The numbers that follow are not calculations or measurements: all are machine-learned estimates of what the specified method would give. Some random noise has been added.

The surrogate HSE06 binding energy (separated minus paired, all defects neutral) for a defect pair in 3C-SiC with the Sc-on-Si substitution next to a single N atom replacing C is 3.1 eV.
Within the surrogate HSE06 approximation, the pair dissociation energy (energy needed to split the neutral pair into isolated neutral defects) for the C_Si substitutional defect next to Na on the Si sublattice in SiGe (F-43m) takes the value 0.4 eV.
With exchange and correlation described by surrogate HSE06, the incremental interstitial binding energy for the Sc_i defect bound to a vacancy whose nearest neighbours include three N in Si (remark: all defects neutral) is about 3.15 eV.
In surrogate HSE06, the neutral-state binding energy associated with the nearest-neighbour configuration of interstitial F and the Ga_Ge substitutional defect in SiGe, ordered as zinc blende (the real alloy is random) is 1.4 eV.
System: the TiSb (relaxed from COD 1531830)/SiGe(001) interface with one Al atom in place of a host Si atom (remark: an idealized interface); functional: surrogate r2SCAN; dopant segregation energy: -1.0 eV.
This section concerns a defect pair in germanium with Mn on a host lattice site next to an interstitial Zr atom, whose neutral complex binding energy in surrogate HSE06 is 2.5 eV.
The surrogate HSE06 result for the neutral-pair binding energy of the Mn_i defect as a nearest neighbour of interstitial Ti in hafnon, HfSiO4 is about 0.2 eV.
Surrogate HSE06 stepwise interstitial binding energy for a single W interstitial held at a vacancy with one B on neighbouring lattice sites in Ge (remark: all defects neutral): 4.5 eV.
With the surrogate r2SCAN functional, the segregation energy (energy change on moving the dopant from inside the semiconductor to its most stable interface site) for B occupying one Si site at the interface of SiGe(001) with an overlayer of amorphous HfO1.22N0.52 (remark: an idealized interface; a learned potential made the glass) works out to -0.6 eV.
System: a complex of a single F atom replacing S and Zn at an interstitial site at nearest-neighbour separation in zinc-blende ZnS; functional: surrogate HSE06; defect binding energy (pair and separate parts all uncharged, positive means bound): 1.87 eV.
Note on one Br atom in place of a host Ge atom and the Mn-on-Si substitution in adjacent positions in the SiGe, ordered as zinc blende (the real alloy is random) lattice (remark: all defects neutral): pair binding energy with surrogate HSE06 is 2.3 eV.
As for one Au atom in an interstitial position at the interface of ScSb on Ge(001) (remark: an idealized interface), the segregation energy per dopant atom with surrogate r2SCAN comes out at -2.2 eV.
